# Surrogate-model predictions for known or invented materials

When BiSb3As4 (P4/mmm) is calculated with ML-r2SCAN+rVV10, the ΔE_f is 0.1 eV atom⁻¹.
We ran ML-r2SCAN meta-GGA on Pb2HgO2BrCl (No. 8) and found that its ΔE_f is -1.1 eV atom⁻¹.